crystal & space group & method & intensity reflection coefficient at 550 nm [%] \\
\hline
Sc8P3OAs3 & Pnma & ML-r2SCAN & 34 \\